At the ML-r2SCAN with HSE06 band edges level, β-Ga2O3(100) contacted by LaCu2 (remark: this method failed a lab check) shows an n-type Schottky barrier of 0.07 eV.
At the ML-r2SCAN with HSE06 band edges level, SiGe(100) contacted by HfRu (remark: this method failed a lab check) shows an n-type Schottky barrier of 0.55 eV.